Task: estimate the ML-r²SCAN+rVV10 result for orthorhombic K<sub>2</sub>Na<sub>2</sub>HfSe<sub>4</sub> (#21).
Answer: distance to the next valence band 0.252 eV

Task: estimate the ML-r2SCAN result for Ti2O(SO4) (P-421c).
Answer: distance to the next valence band 0.016 eV

Task: estimate the ML-r²SCAN+rVV10 result for rhombohedral MgSSe<sub>3</sub> (#148).
Answer: distance to the next valence band 0.061 eV

Q: What does ML-r²SCAN+rVV10 give for orthorhombic Ba<sub>4</sub>In<sub>2</sub>O<sub>7</sub> (#63)?
A: The distance to the next valence band is 0.007 eV.

Task: estimate the ML-r²SCAN+rVV10 result for monoclinic C<sub>14</sub>H<sub>12</sub>S<sub>6</sub> (#15).
Answer: distance to the next valence band 0.002 eV

Q: What does ML-r2SCAN give for orthorhombic HgZn<sub>2</sub>S<sub>3</sub> (#44)?
A: The distance to the next valence band is 0.012 eV.

Task: estimate the ML-r²SCAN+rVV10 result for orthorhombic La<sub>3</sub>AsSe<sub>6</sub> (#36).
Answer: distance to the next valence band 0.040 eV

Task: estimate the ML-r²SCAN+rVV10 result for orthorhombic Rb<sub>2</sub>Li<sub>2</sub>TiSe<sub>4</sub> (#21).
Answer: distance to the next valence band 0.338 eV

Task: estimate the ML-r2SCAN result for triclinic NaPO<sub>3</sub> (#2).
Answer: distance to the next valence band 0.011 eV

Q: What does ML-r²SCAN+rVV10 give for C13H16N2O3 (P-1)?
A: The distance to the next valence band is 0.083 eV.

Q: What does ML-r2SCAN give for monoclinic Al<sub>2</sub>Fe<sub>4</sub>Te<sub>2</sub>Pb<sub>2</sub>O<sub>15</sub> (#4)?
A: The distance to the next valence band is 0.005 eV.

Task: estimate the ML-r²SCAN+rVV10 result for GdBi3O6 (P2/c).
Answer: distance to the next valence band 0.097 eV

Task: estimate the ML-r2SCAN result for orthorhombic Na<sub>3</sub>AsS<sub>4</sub> (#31).
Answer: distance to the next valence band 0.003 eV

Task: estimate the ML-r²SCAN+rVV10 result for O4H2BrClN2 (Pnma).
Answer: distance to the next valence band 0.001 eV

Q: What does ML-r²SCAN+rVV10 give for orthorhombic Tl<sub>2</sub>ScYSe<sub>4</sub> (#39)?
A: The distance to the next valence band is 0.865 eV.

Task: estimate the ML-r2SCAN result for orthorhombic Ca<sub>3</sub>ZnSe<sub>4</sub> (#65).
Answer: distance to the next valence band 0.003 eV

Q: What does ML-r²SCAN+rVV10 give for orthorhombic Fr<sub>3</sub>CaAu<sub>2</sub>S<sub>13</sub> (#33)?
A: The distance to the next valence band is 0.001 eV.

Q: What does ML-r²SCAN+rVV10 give for H18C20BrO5F3 (Cc)?
A: The distance to the next valence band is 0.004 eV.

Q: What does ML-r2SCAN give for trigonal Gd<sub>2</sub>O<sub>2</sub>S (#164)?
A: The distance to the next valence band is 0.002 eV.

Task: estimate the ML-r2SCAN result for monoclinic Ca<sub>4</sub>Ni<sub>3</sub>O<sub>10</sub> (#12).
Answer: distance to the next valence band 0.021 eV

Task: estimate the ML-r2SCAN result for rhombohedral CaSbO<sub>3</sub> (#146).
Answer: distance to the next valence band 1.742 eV

Task: estimate the ML-r2SCAN result for cubic Co(ClO<sub>3</sub>)<sub>2</sub> (#205).
Answer: distance to the next valence band 0.002 eV

Task: estimate the ML-r²SCAN+rVV10 result for MgAl2Te4 (I-4).
Answer: distance to the next valence band 0.000 eV

Task: estimate the ML-r2SCAN result for MgWO4 (P2/c).
Answer: distance to the next valence band 0.027 eV

Q: What does ML-r²SCAN+rVV10 give for Sr(NH3)2F2 (Pmm2)?
A: The distance to the next valence band is 0.148 eV.

Task: estimate the ML-r2SCAN result for HgBeO2 (Pna21).
Answer: distance to the next valence band 0.007 eV

Q: What does ML-r²SCAN+rVV10 give for monoclinic CsBa<sub>3</sub>Bi<sub>3</sub>Te<sub>6</sub>I<sub>4</sub>Br<sub>4</sub> (#9)?
A: The distance to the next valence band is 0.059 eV.

Task: estimate the ML-r²SCAN+rVV10 result for cubic Ag<sub>3</sub>InTiO<sub>4</sub> (#215).
Answer: distance to the next valence band 0.567 eV

Q: What does ML-r2SCAN give for orthorhombic LiLa<sub>4</sub>TiO<sub>8</sub> (#65)?
A: The distance to the next valence band is 1.484 eV.

Task: estimate the ML-r²SCAN+rVV10 result for Tb7LuI12 (R-3).
Answer: distance to the next valence band 0.062 eV

Q: What does ML-r²SCAN+rVV10 give for orthorhombic Mg<sub>4</sub>O<sub>3</sub>S (#25)?
A: The distance to the next valence band is 0.268 eV.

Task: estimate the ML-r²SCAN+rVV10 result for monoclinic C<sub>5</sub>H<sub>5</sub>AgF<sub>6</sub>O (#14).
Answer: distance to the next valence band 0.001 eV